# Values estimated by a neural network for possibly hypothetical materials (not simulated directly)

Formula  Symmetry  Method  Result
Al8Ga4AgAu3  P-31m  ML-r2SCAN meta-GGA  lowest plasmon energy 14.5 eV
ZnRu5Y6  Immm  ML-r2SCAN meta-GGA  optical absorption per unit volume of a small spherical particle in water between 400 and 700 nm 20.1 μm²/μm³